Estimates, from a fitted model

Each compound, then its ML-estimated bulk modulus [GPa]
KBr<sub>3</sub> is 9
Hf<sub>2</sub>AsO<sub>2</sub> is 160
NbRb<sub>7</sub>P<sub>4</sub> is 18
tetragonal Al<sub>2</sub>BaDy<sub>2</sub>O<sub>7</sub> (I4/mmm) is 170
NdFeAsO<sub>0.5</sub>F<sub>0.5</sub> is 90
BaCaRu<sub>2</sub>O<sub>6</sub> is 160
Ru<sub>3</sub>Al<sub>2</sub>Ce<sub>5</sub> is 79
Nb5Cl6 is 43
Ba<sub>2</sub>OF<sub>2</sub> is 60
KAlGe3O8 is 66
Br2O3 is 17
PbGa<sub>2</sub>CdS<sub>5</sub> is 41
Ir<sub>7</sub>C<sub>3</sub> is 330
Al<sub>2</sub>SiS<sub>5</sub> is 50
Mn0.85Fe0.15 is 110
KSbTe2 is 24